Estimates for ideal, clean interfaces

Formula, Theory, Remark, W_sep [J m⁻²]
P6/mmm MgB2(0001) on F-43m ZnSe(110), surrogate r2SCAN+rVV10, this method failed a lab check: work of separation, 1.18